Machine-learning estimates, not calculations

β-Ga2O3, Mo on Ga's site next to Se on O's site by ML-HSE06 → binding energy of the +3 complex 0.02 eV